Estimates for ideal, clean interfaces

Q: What does surrogate r2SCAN+rVV10 give for rhombohedral GeTe (11-20) on an orthorhombic CaCl2 (100) substrate?
A: The work of separation per unit area is 0.2 J/m².